# Values estimated by a neural network for possibly hypothetical materials (not first-principles results)

When an InTa/amorphous HfO2 stack is calculated with ML-DFT (r2SCAN) (remark: a learned potential made the glass; this method failed a lab check), the EWF is 3.98 eV.
When a crystalline Mo3W/amorphous Al2O3 stack is calculated with ML-DFT (r2SCAN) (remark: a learned potential made the glass; this method failed a lab check), the EWF is 4.23 eV.
We ran ML-DFT (r2SCAN) on In3Pt on amorphous SiO2 (remark: a learned potential made the glass; this method failed a lab check) and found that its EWF is 3.99 eV.
When a CdTc/amorphous ZrO2 stack is calculated with ML-DFT (r2SCAN) (remark: a learned potential made the glass; this method failed a lab check), the EWF is 3.88 eV.
We ran ML-DFT (r2SCAN) on a crystalline TaCo/amorphous Al2O3 stack (remark: a learned potential made the glass; this method failed a lab check) and found that its EWF is 4.09 eV.
When a Mg3Cu/amorphous Al2O3 stack is calculated with ML-DFT (r2SCAN) (remark: a learned potential made the glass; this method failed a lab check), the EWF is 3.40 eV.
When crystalline Y on amorphous ZrO2 with 2 O/nm² between them is calculated with ML-DFT (r2SCAN) (remark: a learned potential made the glass; this method failed a lab check), the EWF is 3.44 eV.
When largely disordered Pb3Ru on amorphous Al2O3 is calculated with ML-DFT (r2SCAN) (remark: a learned potential made the glass; this method failed a lab check), the EWF is 4.03 eV.
We ran ML-DFT (r2SCAN) on a Cu3Al/amorphous SiO2 stack (remark: a learned potential made the glass; this method failed a lab check) and found that its EWF is 4.12 eV.
When a largely disordered ReTl/amorphous Al2O3 stack, with 7 O/nm² at the interface is calculated with ML-DFT (r2SCAN) (remark: a learned potential made the glass; this method failed a lab check), the EWF is 4.94 eV.
We ran ML-DFT (r2SCAN) on a largely disordered TiIn/amorphous HfO2 stack, with 2 O/nm² at the interface (remark: a learned potential made the glass; this method failed a lab check) and found that its EWF is 3.81 eV.
We ran ML-DFT (r2SCAN) on a crystalline Ag3Ni/amorphous Al2O3 stack (remark: a learned potential made the glass; this method failed a lab check) and found that its EWF is 4.48 eV.
We ran ML-DFT (r2SCAN) on a largely disordered Gd/amorphous ZrO2 stack, with 7 O/nm² at the interface (remark: a learned potential made the glass; this method failed a lab check) and found that its EWF is 3.51 eV.
When a crystalline Y/amorphous ZrO2 stack is calculated with ML-DFT (r2SCAN) (remark: a learned potential made the glass; this method failed a lab check), the EWF is 3.51 eV.
We ran ML-DFT (r2SCAN) on a Ni3Ir/amorphous Al2O3 stack (remark: a learned potential made the glass; this method failed a lab check) and found that its EWF is 4.47 eV.
We ran ML-DFT (r2SCAN) on a CuNi/amorphous ZrO2 stack (remark: a learned potential made the glass; this method failed a lab check) and found that its EWF is 4.24 eV.